Estimates, from a fitted model

# ML-estimated E_g [eV]
cadmium manganese titanium oxide (Cd2MnTi2O7): 2.50
CsSb0.92As0.08F6 [R-3, no. 148]: 6.77
Hg3Bi2Se0.05S1.95Cl8: 3.23
SmTl2P2S7: 2.52
C2FeN2O2: 3.38
ordered Cd0.75Hg0.25Te: 0.77
GaAs0.75Bi0.25: 0.47
AgInS0.41Se1.59: 1.41
NaV1.7P0.3O5: 1.44
rubidium barium iodide (RbBa0.05I0.95): 5.47
In3K2LiSe6: 2.41
SmSiI7: 2.41
magnesium cadmium telluride (Mg0.1Cd0.9Te): 1.71
AgMnSiS4: 2.66
Ba2TiS3F2: 1.92
Cs2Hg3S8Sn2: 2.60
NaGaTe3O8: 4.02
In0.45Cd0.55Sb0.2Te0.8: 0.92
HfTeS: 0.69
Pr6Eu2S3O9: 2.31
La2TlAgTeO8: 2.62
K2Ba0.2Pb2.8C3O9F2 [P63/mmc, no. 194]: 4.35
ruthenium tungsten oxide (RuWO4): 0.85
Ga4GeSe7: 2.48